Machine-learning estimates, not calculations

Fd-3m LaNi2(110) on Fm-3m Ni(100) by ML-r2SCAN+rVV10 => ideal work of separation 3.9 J/m^2
cubic Ba₃SnO(110) grown on cubic NdCd(110) by ML-r2SCAN+rVV10 => ideal work of separation 1.1 J/m^2
orthorhombic Ti₆Ge₅(010) grown on rhombohedral RbHoO₂(101̄4) by ML-r2SCAN+rVV10 (remark: this method failed a lab check: work of separation) => ideal work of separation 1.3 J/m^2
orthorhombic Ca₂SnO₄(010) grown on rhombohedral NaTmS₂(101̄4) by ML-r2SCAN+rVV10 => ideal work of separation 1.1 J/m^2
Ca(001) on LaPO4(010) (monazite structure) by ML-r2SCAN+rVV10 (remark: this method failed a lab check: a work of adhesion's change between two substrates) => ideal work of separation 0.7 J/m^2
tetragonal CoSn₂(101) grown on cubic Al(100) by ML-r2SCAN+rVV10 => ideal work of separation 1.5 J/m^2
cubic YbHg(110) grown on orthorhombic Ti₉Se₂(010) by ML-r2SCAN+rVV10 => ideal work of separation 1.9 J/m^2
rhombohedral Ni₃Se₂(101̄1) grown on tetragonal TaRu(111) by ML-r2SCAN+rVV10 => ideal work of separation 2.9 J/m^2